Approximate values: calculated results with some random noise added.

Property: n-type Schottky barrier; system: NiAl(110) on MgF2(101) (rutile structure); approximate r2SCAN+rVV10 with HSE06 band edges value: about 3.19 eV.
Method: approximate r2SCAN+rVV10 with HSE06 band edges; property: n-type Schottky barrier; structure: the Pd(111)/anatase-type TiO2(101) interface; value: about 0.3 eV.
Modelling NbB2(10-11)/Rb2Te(110) (remark: this method failed a lab check: a barrier's change between two metals on one substrate) with approximate r2SCAN+rVV10 with HSE06 band edges, one finds that the n-type Schottky barrier is about 0.6 eV.
In the case of P4/mmm CoPt(100) on P213 RuSi(110) (remark: this method failed a lab check: a barrier's change between two metals on one substrate), the n-type Schottky barrier from approximate r2SCAN+rVV10 with HSE06 band edges is about 0.6 eV.
